Predictions of a model fitted to DFT for possibly hypothetical materials

When Cs2As4S7 (P-4m2) is calculated with ML-r2SCAN+rVV10, the C12 is 9 GPa.
We ran ML-r2SCAN on Zr15Co4Mo6Ru2W9 (Pm) and found that its C12 is 132 GPa.
We ran ML-r2SCAN on La11In6Ga4 (I4/mmm) and found that its C12 is 34 GPa.
We ran ML-r2SCAN on Y4Pa3AsO16 (P2) and found that its C12 is 122 GPa.
We ran ML-r2SCAN on Ba2Tm2Pt19 (P-3m1) and found that its C12 is 147 GPa.
When BiV3O6 (C2/m) is calculated with ML-r2SCAN+U, the C12 is 105 GPa.
We ran ML-r2SCAN+rVV10 on C18H14F4P2N2S2 (P-1) and found that its C12 is 8 GPa.
When Co9Ni5Sn8 (Immm) is calculated with ML-r2SCAN, the C12 is 106 GPa.
We ran ML-r2SCAN on Sc5NiRu6 (Immm) and found that its C12 is 122 GPa.
When YMnCoC2 (I-4m2) is calculated with ML-r2SCAN, the C12 is 138 GPa.
We ran ML-r2SCAN on La3Ag4Zn2 (C2/m) and found that its C12 is 55 GPa.
When BaCu3Ga (Imma) is calculated with ML-r2SCAN, the C12 is 39 GPa.
When Ce8Cr32Ir7Rh (C2/m) is calculated with ML-r2SCAN, the C12 is 53 GPa.
We ran ML-r2SCAN on Y8Te (P-62m) and found that its C12 is 27 GPa.
We ran ML-r2SCAN+rVV10 and r2SCAN on Sc3Cu2SnGeBi3Se14 (Pnma) and found that its C12 is 26 GPa.
We ran ML-r2SCAN on TiPd2Be (Fm-3m) and found that its C12 is 171 GPa.
We ran ML-r2SCAN on Ta4W7As6 (Im-3m) and found that its C12 is 168 GPa.
We ran ML-r2SCAN+U on CuMnSb4O12 (C2) and found that its C12 is 125 GPa.
When SrSi2Ga6 (P6/mmm) is calculated with ML-r2SCAN, the C12 is 52 GPa.
We ran ML-r2SCAN on LaScPd2Mo2 (P-3m1) and found that its C12 is 108 GPa.
We ran ML-r2SCAN on GdLu3Bi12 (P1) and found that its C12 is 38 GPa.
When ScAu2Zn2In2 (R-3m) is calculated with ML-r2SCAN, the C12 is 82 GPa.
We ran ML-r2SCAN on Hf3Pt4P2 (P-62m) and found that its C12 is 171 GPa.
We ran ML-r2SCAN on PrNb7Zn18Pd21Rh2 (P4mm) and found that its C12 is 119 GPa.
We ran ML-r2SCAN on Ca2Al2Fe5Si6 (Immm) and found that its C12 is 55 GPa.
When BaScSi2 (Cmcm) is calculated with ML-r2SCAN, the C12 is 27 GPa.
We ran ML-r2SCAN on ScZnSn (F-43m) and found that its C12 is 54 GPa.
When Sr3GaSb3 (P21/c) is calculated with ML-r2SCAN+rVV10 and r2SCAN, the C12 is 23 GPa.
When SrCo2Sb4 (I4/mmm) is calculated with ML-r2SCAN, the C12 is 44 GPa.
When Sc2MoN4 (Cmcm) is calculated with ML-r2SCAN, the C12 is 118 GPa.
We ran ML-r2SCAN on Sr4LaSmZn2 (I-43m) and found that its C12 is 14 GPa.
When Cu2ClS3 (Cc) is calculated with ML-r2SCAN, the C12 is 40 GPa.